A fitted model's guesses for real and hypothetical materials.

Q: What does ML-DFT (r2SCAN) give for Cr2GaHf2NNdSi2 in R3m?
A: The plasma energy is 1.84 eV.